{"formula": "Zn2NiF6", "sg": "P42/mnm, tetragonal", "xc": "ML-r²SCAN+U", "elastic constant (C11) [GPa]": 132}
{"formula": "Al12In2GaRu3", "sg": "I41/amd, tetragonal", "xc": "ML-r²SCAN", "elastic constant (C11) [GPa]": 183}